This document contains no calculations or measurements, only machine-learned estimates of what each named method would give. Some random noise has been added.

Surrogate hybrid DFT (HSE06) predicts the binding energy (positive if they attract) (between neutral defects) for the vacancy–H complex (V_Ti–Hᵢ) in rutile titanium dioxide (P4₂/mnm, No. 136) to be 3.9 eV.
According to surrogate hybrid DFT (HSE06), the binding energy (positive if they attract) (between neutral defects) for a Hf–Sr defect pair (Hf_Al–Sr_Al) in θ-Al₂O₃ (C2/m) equals 5.2 eV.
The surrogate hybrid DFT (HSE06) prediction for the binding energy for neutral defects (energy cost of separating the pair) of the carbon–selenium complex (C_O–Se_O) in α-quartz GeO₂ is 1.5 eV.
The surrogate hybrid DFT (HSE06) value of the binding energy Eb (neutral pair from neutral constituents, energy cost of separating the pair) for the Zr-Ge pair (Zr_i–Ge_Zn) in cubic SeZn is 2.0 eV.
Question: For a pair made of a Ti interstitial defect and La replacing Zn in wurtzite ZnO, what is the binding energy (positive if they attract) (between neutral defects) in surrogate hybrid DFT (HSE06)? Answer: -0.3 eV.
The surrogate hybrid DFT (HSE06) number for the binding energy (positive if they attract) (between neutral defects) of a pair made of a phosphorus atom occupying a molybdenum lattice site and an yttrium atom occupying a molybdenum lattice site (PMo–YMo) in 2H-moly disulfide is 0.5 eV.
Our surrogate hybrid DFT (HSE06) estimate of the binding energy Eb for neutral defects (energy cost of separating the pair) for Sb on S's site next to interstitial Pd in 2H-WS2 (P63/mmc) is 1.1 eV.
The surrogate hybrid DFT (HSE06) binding energy Eb for neutral pair from neutral constituents (isolated defects minus complex) for Moᵢ–Sb_Se in zinc-blende ZnSe is 2.5 eV.
